Estimated by a model fitted to DFT

At the ML-estimated HSE level, B substituting for C neighboring Pd substituting for C (BC–PdC) in 4H-carborundum (remark: shallow levels aren't counted) shows a (-/2-) charge transition level above the VBM of 2.5 eV.
According to surrogate HSE, Zn on a lattice site neighboring Fe in an interstitial position (Zn_Si–Fe_i) in diamond cubic elemental silicon (remark: shallow levels aren't counted) has a (0/-) charge transition level above the VBM of 0.63 eV.
According to estimated HSE, Cl in an interstitial position neighboring Na in an interstitial position (Cl_i–Na_i) in monoclinic zirconium oxide (P2_1/c, no. 14) (remark: shallow levels aren't counted) has a (+/0) charge transition level above the VBM of 3.32 eV.
At the ML-predicted HSE level, K substituting for Si neighboring Sc substituting for Si (KSi–ScSi) in α-quartz silicon dioxide (remark: shallow levels aren't counted) shows a (-/2-) charge transition level above the VBM of 2.71 eV.
At the ML-estimated HSE level, Cu on Zr's site next to Sr on Hf's site in HfZrO4 (Pc) (an ordered alloy) (remark: shallow levels aren't counted) shows a (2-/3-) charge transition level above the VBM of 1.71 eV.
According to surrogate HSE, Co in an interstitial position neighboring N in an interstitial position (Co_i–N_i) in m-hafnium dioxide (remark: shallow levels aren't counted) has a (0/-) charge transition level above the VBM of 3.5 eV.
At the ML-estimated HSE level, Ag substituting for Si neighboring F substituting for O (AgSi–FO) in zircon-type ZrSiO4 (remark: shallow levels aren't counted) shows a (+/0) charge transition level above the VBM of 1.06 eV.
At the estimated HSE level, P substituting for S neighboring Li in an interstitial position (P_S–Li_i) in zinc-blende ZnS (remark: shallow levels aren't counted) shows a (2+/+) charge transition level above the VBM of 0.13 eV.
At the ML-estimated HSE level, B on Mo's site next to Ti on Mo's site in 2H-MoS2 (P63/mmc) (remark: shallow levels aren't counted) shows a (-/2-) charge transition level above the VBM of 0.61 eV.
According to ML-predicted HSE, Nb substituting for Al neighboring Re substituting for Al (NbAl–ReAl) in θ-aluminium oxide (remark: shallow levels aren't counted) has a (3+/2+) charge transition level above the VBM of 2.49 eV.
According to ML-estimated HSE, Be substituting for Si neighboring Ga substituting for N (BeSi–GaN) in beta-trisilicon tetranitride (remark: shallow levels aren't counted) has a (2+/0) charge transition level above the VBM of 1.49 eV.
According to ML-predicted HSE, Hf substituting for Ga neighboring Mn substituting for Ga (HfGa–MnGa) in β-gallia (C2/m, no. 12) (remark: shallow levels aren't counted) has a (+/0) charge transition level above the VBM of 2.35 eV.
According to surrogate HSE, Sr substituting for La neighboring Li in an interstitial position (Sr_La–Li_i) in hexagonal lanthanum(III) oxide (remark: shallow levels aren't counted) has a (+/0) charge transition level above the VBM of 0.46 eV.
At the ML-HSE level, As substituting for N neighboring Mg substituting for Al (AsN–MgAl) in w-aluminium nitride (remark: shallow levels aren't counted) shows a (+/0) charge transition level above the VBM of 1.38 eV.
According to estimated HSE, C substituting for O neighboring vanadium in an interstitial position in hexagonal germanium oxide (remark: shallow levels aren't counted) has a (4+/3+) charge transition level above the VBM of 0.79 eV.
According to surrogate HSE, C substituting for B neighboring vanadium in an interstitial position in hexagonal boron nitride (remark: shallow levels aren't counted) has a (-/2-) charge transition level above the VBM of 5.32 eV.
According to ML-predicted HSE, F in an interstitial position neighboring Mn in an interstitial position (F_i–Mn_i) in c-indium sesquioxide (remark: shallow levels aren't counted) has a (3+/2+) charge transition level above the VBM of 0.73 eV.
At the estimated HSE level, C substituting for O neighboring K in an interstitial position (C_O–K_i) in tetragonal strontium titanium oxide (I4/mcm, no. 140) (remark: shallow levels aren't counted) shows a (7+/5+) charge transition level above the VBM of 1.85 eV.
At the surrogate HSE level, F on Sb's site next to Si on Sb's site in zinc-blende GaSb (F-43m) (remark: shallow levels aren't counted) shows a (+/-) charge transition level above the VBM of 0.45 eV.
At the surrogate HSE level, Cd substituting for In neighboring Si substituting for P (CdIn–SiP) in zinc-blende indium(III) phosphide (F-43m, no. 216) (remark: shallow levels aren't counted) shows a (0/-) charge transition level above the VBM of 0.18 eV.
According to ML-estimated HSE, Hf substituting for Sc neighboring Mg substituting for Sc (HfSc–MgSc) in bixbyite scandium(III) oxide (remark: shallow levels aren't counted) has a (0/2-) charge transition level above the VBM of 5.46 eV.
At the estimated HSE level, a vacancy on the As sublattice neighboring Li in an interstitial position (V_As–Li_i) in cubic gallium(III) arsenide (remark: shallow levels aren't counted) shows a (2+/0) charge transition level above the VBM of 0.52 eV.
At the estimated HSE level, C substituting for O neighboring Sc substituting for Mg (CO–ScMg) in B1 magnesia (remark: shallow levels aren't counted) shows a (2+/+) charge transition level above the VBM of 1.77 eV.
At the estimated HSE level, Al substituting for W neighboring O substituting for Se (AlW–OSe) in 2H-tungsten(IV) selenide (P6_3/mmc, no. 194) (remark: shallow levels aren't counted) shows a (0/-) charge transition level above the VBM of 0.15 eV.